Predictions of a model fitted to DFT for known or invented materials (not first-principles results):

Calculations on RbF·2H2O (space group Pmc21) with ML-GW (G₀W₀@r2SCAN) yield an estimated band-gap energy of 9.60 eV. With ML-r2SCAN+rVV10, we obtain for Cs2KGdCl6 (space group Fm-3m) a valence-band hole effective mass of 3.3 m_0. Calculations on amorphous Si0.71H0.2N0.09 (ρ = 2.137 g/cm³) with ML-r2SCAN (remark: a learned potential made the glass) yield a DC dielectric constant of 13.2. With ML-r2SCAN+rVV10, we obtain for the In3PtCl4 (120) surface (space group Pmn21) a γ_surf of 0.23 J m-2. Calculations on Cr10RbKS16 (space group C2/m) with ML-r2SCAN and HSE06 yield a static k value of 12.3. Calculations on the interface of In0.25Ga0.75N with In0.125Al0.4375Ga0.4375N, pseudomorphic on GaN(0001) with ML-HSE06 with spin–orbit coupling (remark: this method failed a lab check) yield a conduction band offset of the second layer with respect to the first layer of 0.79 eV. With ML-HSE06, we obtain for W on V's site in V2O3(SeO3)2 (space group P21/c) (remark: further charges may be stable) an E(1+/0) - E_VBM of 2.34 eV. Calculations on P on the Sb site in gallium(III) antimonide (space group P63mc) with ML-r2SCAN+rVV10 with HSE06 band edges (remark: further charges may be stable) yield an E(0/1−) - E_VBM of 0.93 eV. Calculations on the Ni3ScGe2 (11-3) surface (space group C2/m) with an ML model of the study of adsorption in HSE06+D4 (starting from r2SCAN+rVV10's structures) yield an energy of adsorption of CO from the D4-corrected HSE06 hybrid functional of -2.04 eV. With ML-r2SCAN+rVV10, we obtain for P63/mmc C(0001) on F-43m GaP(111)B (remark: this method failed a lab check) a work of separation W_sep of 0.31 J m-2. Calculations on NiNa2KH5 (space group P-1) with ML-r2SCAN yield an effective mass of electrons of 0.78 m_0. With ML-r2SCAN with HSE06 band edges, we obtain for Ti on the F site in ZnBa2F6 (space group I4/mmm) (remark: further charges may be stable) an E(0/1−) - E_VBM of 4.82 eV. Calculations on NaNpTlCu2S4 (space group Pmm2) (at 300 K) with ML-r2SCAN+rVV10 yield a κ_lat without phonon-isotope scattering of 0.94 W/(m K). Calculations on the interface of InAs0.125P0.75Sb0.125 with In0.8125Ga0.1875As0.9375P0.0625, pseudomorphic on GaAs(001) with ML-HSE06 with spin–orbit coupling (remark: this method failed a lab check) yield a valence band offset of the first layer with respect to the second layer of -0.05 eV. Calculations on PtSb on amorphous HfO2 with ML-r2SCAN (remark: a learned potential made the glass; this method failed a lab check) yield a WF_eff of 4.76 eV. With ML-r2SCAN, we obtain for YMg3Ag6Pt4Au2 (space group P-31m) an estimated band-gap energy of 0.00 eV. Calculations on the interface of BiScO3 with LaAl0.25Sc0.75O3, pseudomorphic on SrTiO3(001) with an ML model of a dielectric-dependent hybrid with spin–orbit coupling (remark: this method failed a lab check) yield a conduction band offset of the second layer with respect to the first layer of 1.80 eV. Calculations on a RuB2 contact to GaP (001) with ML-r2SCAN yield an areal energy density of the interface of 1.47 J m-2. Calculations on In0.0625Al0.9375As0.6875P0.3125/Ge0.875Sn0.125 on GaAs(001) with ML-HSE06 with spin–orbit coupling (remark: this method failed a lab check) yield a valence band offset of the first layer with respect to the second layer of -1.53 eV. With ML-r2SCAN, we obtain for amorphous Na0.66In0.34O0.84 (remark: a learned potential made the glass) a DC dielectric constant of 11.1. With ML-r2SCAN, we obtain for Rh4PtSn12Cu2 (space group C2/m) an estimated band-gap energy of 0.00 eV. Calculations on CuGaTe2 (110) covered by Mo3Te4 (01-12) with ML-r2SCAN+rVV10 (remark: this method failed a lab check) yield a work of separation W_sep of 0.40 J m-2. With ML-r2SCAN+rVV10 with HSE06 band edges, we obtain for P-3m1 Mg3Sb2(0001) on Fddd InOF(011) a valence band offset of the film with respect to the substrate of 3.62 eV. With ML-HSE06, we obtain for SnMgLa (space group Pnma) an estimated band-gap energy of 0.00 eV. Calculations on amorphous Si0.78Ta0.12Al0.1O2.01 with ML-r2SCAN with HSE06's shift (remark: a learned potential made the glass; this method failed a lab check) yield an estimated Tauc gap of 5.49 eV. Calculations on a dilute Ge solute in Pd (space group Fm-3m) with ML-r2SCAN yield a heat of solution with respect to the pure elemental solute of -1.45 eV. With ML-r2SCAN+D3, we obtain for amorphous Sb21Si12Te67 (remark: a learned potential made the glass) an estimated band gap excluding tail states of 1.08 eV. With ML-r2SCAN, we obtain for amorphous Sn0.57In0.22Zn0.21O1.68 (remark: a learned potential made the glass) a DC dielectric constant of 15.0. Calculations on Ti12GeMo2O32 (space group C2) with ML-HSE06 yield an estimated band-gap energy of 3.30 eV. Calculations on P21/m TiS3(001) on I-42d CuInS2(101) with ML-r2SCAN+rVV10 with HSE06 band edges yield a valence band offset of the film with respect to the substrate of -0.05 eV. Calculations on amorphous Sn0.8Ta0.2O2.1 on 4H-SiC with ML-r2SCAN with hybrid band edges (remark: a learned potential made the glass; this method failed a lab check) yield a conduction band offset (insulator relative to the semiconductor) of -1.39 eV. With ML-r2SCAN+rVV10 with HSE06 band edges, we obtain for Cu on the Se site in FeK3Se3 (space group P21/c) (remark: further charges may be stable) an E(0/1−) - E_VBM of 1.82 eV.